Co8As7P (F-43m) by an ML model of an optimally tuned hybrid with spin-orbit coupling => predicted E_gap 0.45 eV
Y2Mo4O15 (P-1) by ML-HSE06 hybrid DFT => predicted E_gap 4.41 eV
LaTiIr2Sb2 (Pm) by ML-HSE06 hybrid DFT => predicted E_gap 0.00 eV
ZrW2O8 (C2/c) by ML-HSE06 hybrid DFT => predicted E_gap 4.86 eV
AgLaTe2 (R-3m) by ML-HSE06 hybrid DFT => predicted E_gap 1.71 eV
C8H5FO4 (P21/m) by ML-HSE06 hybrid DFT => predicted E_gap 3.96 eV
Ba6WO6F6 (R-3) by ML-HSE06 hybrid DFT => predicted E_gap 4.98 eV
Sc3HfZr4N8 (R-3m) by ML-HSE06 hybrid DFT => predicted E_gap 0.00 eV
MgGa2SiN4 (I-42m) by ML-DD-r²SCANH with spin-orbit coupling => predicted E_gap 4.92 eV
Co6H14N8NiO2 (P21/c) by ML-HSE06 hybrid DFT => predicted E_gap 2.43 eV
TiSn3S8 (P63mc) by ML-HSE06+D3 => predicted E_gap 1.44 eV
Rb4SrU3O12 (Im-3m) by ML-HSE06 hybrid DFT => predicted E_gap 3.92 eV